1. hexagonal AgAuFe4 (P-6m2): ML-DFT-r2SCAN plasma frequency 5.78 eV
2. tetragonal Nb4Si3W (I4/mcm): ML-DFT-r2SCAN plasma frequency 3.08 eV